Calculated results with some random noise added

m-HfO$_{2}$, Sc–Cu defect pair (Sc$_\text{Hf}$–Cu$_\text{i}$) by approximate HSE06 => pair binding energy (Sc$_\text{Hf}$′ + Cu$_\text{i}$′ → (Sc$_\text{Hf}$–Cu$_\text{i}$)′′, positive means attraction) -0.44 eV